Si₀.₈₇₅Ge₀.₁₂₅/In₀.₁₂₅Ga₀.₈₇₅As, pseudomorphic on Si₀.₇₅Ge₀.₂₅(110) / ML-HSE06 with spin–orbit coupling (remark: this method failed a lab check) / conduction-band edge of the second layer above that of the first layer 0.2 eV
Zn0.0625Cd0.9375Se/Al0.8125Ga0.1875Sb on GaAs(001) / ML-HSE06 with spin–orbit coupling (remark: this method failed a lab check) / conduction-band edge of the second layer above that of the first layer 0.7 eV
In0.5Ga0.5As0.6875Sb0.3125/CdSe on InP(001) / ML-HSE06 with spin–orbit coupling (remark: this method failed a lab check) / conduction-band edge of the second layer above that of the first layer -0.2 eV
InP/Hg0.25Cd0.75S on GaAs(001) / ML-HSE06 with spin–orbit coupling (remark: this method failed a lab check) / conduction-band edge of the second layer above that of the first layer -0.6 eV
In0.75Al0.25P/In0.875Al0.0625Ga0.0625P on InP(001) / ML-HSE06 with spin–orbit coupling (remark: this method failed a lab check) / conduction-band edge of the second layer above that of the first layer -0.3 eV
In₀.₆₂₅Ga₀.₃₇₅As/Ga₀.₉₃₇₅Al₀.₀₆₂₅As₀.₄₃₇₅P₀.₅₆₂₅, pseudomorphic on GaSb(001) / ML-HSE06 with spin–orbit coupling (remark: this method failed a lab check) / conduction-band edge of the second layer above that of the first layer 0.4 eV
InAs/In₀.₂₅Al₀.₇₅As₀.₁₈₇₅Sb₀.₈₁₂₅, pseudomorphic on In₀.₃₇₅Al₀.₆₂₅As(001) / ML-HSE06 with spin–orbit coupling (remark: this method failed a lab check) / conduction-band edge of the second layer above that of the first layer 1.0 eV
Cd₀.₅Mg₀.₅Te/Zn₀.₂₅Mg₀.₇₅Te, pseudomorphic on Cd₀.₁₂₅Mg₀.₈₇₅Te(001) / ML-HSE06 with spin–orbit coupling (remark: this method failed a lab check) / conduction-band edge of the second layer above that of the first layer 0.3 eV
ZnSe/Zn₀.₂₅Cd₀.₇₅Se, pseudomorphic on Cd₀.₃₁₂₅Mg₀.₆₈₇₅S(110) / ML-HSE06 with spin–orbit coupling (remark: this method failed a lab check) / conduction-band edge of the second layer above that of the first layer -0.5 eV
Al₀.₇₅Ga₀.₂₅As₀.₄₃₇₅P₀.₅₆₂₅/AlAs, pseudomorphic on GaAs₀.₈₁₂₅Sb₀.₁₈₇₅(001) / ML-HSE06 with spin–orbit coupling (remark: this method failed a lab check) / conduction-band edge of the second layer above that of the first layer 0.2 eV
Zn₀.₁₂₅Mg₀.₈₇₅S₀.₈₇₅Se₀.₁₂₅/Si₀.₁₅₆₂₅Ge₀.₈₄₃₇₅, pseudomorphic on Si₀.₄₀₆₂₅Ge₀.₅₉₃₇₅(001) / ML-HSE06 with spin–orbit coupling (remark: this method failed a lab check) / conduction-band edge of the second layer above that of the first layer -0.3 eV
Ge0.9375Sn0.0625/Si0.375Ge0.625 on GaAs(110) / ML-HSE06 with spin–orbit coupling (remark: this method failed a lab check) / conduction-band edge of the second layer above that of the first layer 0.0 eV
MgSe/Cd₀.₅Mg₀.₅Se₀.₆₂₅Te₀.₃₇₅, pseudomorphic on Zn₀.₃₇₅Cd₀.₆₂₅Se(001) / ML-HSE06 with spin–orbit coupling (remark: this method failed a lab check) / conduction-band edge of the second layer above that of the first layer -0.5 eV
InAs₀.₀₆₂₅P₀.₉₃₇₅/AlAs₀.₈₁₂₅P₀.₁₈₇₅, pseudomorphic on In₀.₃₇₅Al₀.₆₂₅As(001) / ML-HSE06 with spin–orbit coupling (remark: this method failed a lab check) / conduction-band edge of the second layer above that of the first layer 0.3 eV
Cd₀.₅₆₂₅Mg₀.₄₃₇₅Te/Hg₀.₄₃₇₅Cd₀.₁₈₇₅Mg₀.₃₇₅Se, pseudomorphic on GaSb(001) / ML-HSE06 with spin–orbit coupling (remark: this method failed a lab check) / conduction-band edge of the second layer above that of the first layer -1.3 eV
In₀.₂₅Ga₀.₇₅As₀.₈₁₂₅P₀.₁₈₇₅/GaAs, pseudomorphic on InP(001) / ML-HSE06 with spin–orbit coupling (remark: this method failed a lab check) / conduction-band edge of the second layer above that of the first layer 0.1 eV